Machine-learning estimates for real and hypothetical materials (not calculations):

Within ML-r2SCAN with HSE06's shift, amorphous 63SiO2–30.1B2O3–6.8Al2O3 (mol%) (remark: a learned potential made the glass; this method failed a lab check) is found to have a predicted optical gap E_opt from Tauc extrapolation of 7.77 eV.